Estimates for ideal, clean interfaces

[ML-predicted r2SCAN+rVV10] orthorhombic PdSi(101) on orthorhombic Cu3Ge(001): work of separation = 2.56 J/m²
[ML-predicted r2SCAN+rVV10] cubic SrMg(100) on cubic MgS(100) (remark: this method failed a lab check: work of separation): work of separation = 0.71 J/m²